Machine-learning estimates, not calculations

monoclinic HfO2 in P21/c, Fe on Hf's site next to a vacancy of Hf; ML-predicted DFT-HSE06; complex binding energy (Fe_Hf (q = 0) + V_Hf (q = 0) -> (Fe_Hf-V_Hf) (q = 0), positive if bound): 0.49 eV
zinc-blende gallium arsenide, Re at the Ga position next to N at the As position; ML-estimated DFT-HSE06; complex binding energy (neutral pair from neutral constituents, positive if bound): 0.35 eV